formula; space group; case; functional; remark; result
C8H7KS2; P21/c; -; ML-HSE06 hybrid DFT; -; predicted bandgap 3.25 eV
PbGeO3; P4mm; Pb on Ge's site, in the growth that favours it most; ML-r2SCAN with HSE06 band edges; further charges may be stable; energy of defect formation with the Fermi level at the gap centre 2.01 eV